Properties predicted by machine learning for known or invented materials

Na2O (111)/SrSe (100) interface by ML-r2SCAN+rVV10 with HSE06 band edges -> valence offset (film less substrate) -0.5 eV
K0.64B0.17Ca0.12Ge0.07O0.835 glass by ML-r2SCAN meta-GGA (remark: a learned potential made the glass) -> static dielectric constant 9
Ti (space group P63/mmc, hexagonal), dilute limit of Hf doping by ML-r2SCAN meta-GGA -> heat of solution from its element 0.2 eV
monolayer SnO in contact with CuZn (110) by ML-r2SCAN+rVV10 -> unrelaxed work of separation 0.9 J/m²
SiGe (84.375% Ge)/SiGe (53.125% Ge), (001) orientation, at the in-plane lattice constant of Ge by ML-HSE06 with spin–orbit coupling (remark: this method failed a lab check) -> hole barrier from the first layer into the second 0.2 eV
MgZn3S4 (space group P3m1, trigonal), sulfur monovacancy (VS), growth conditions giving the lowest defect formation energy by ML-r2SCAN with HSE06 band edges (remark: further charges may be stable) -> formation energy with Fermi level in mid gap 2.0 eV
amorphous Co63Hf15Si9B13 by ML-r2SCAN meta-GGA (remark: a learned potential made the glass) -> density 9.7 g/cm³
NaTl4In2CuI8 (space group P2/m), at 300 K by ML-r2SCAN+rVV10 -> isotopically pure lattice thermal conductivity 0.30 W/(m K)